Rough figures, taken from calculations and perturbed at random

- monoclinic HfO2, Ca_Hf-Si_Hf complex: approximate HSE06 (remark: some electrons of Ca_Hf–Si_Hf(-3) may be the host's own) association energy for Ca_Hf(-2) + Si_Hf(-1) → Ca_Hf–Si_Hf(-3) 0.41 eV
- alpha-Al2O3 in R-3c, Si on Al's site next to Ti on Al's site: approximate HSE06 transition level for +1/0 relative to the VBM 5.33 eV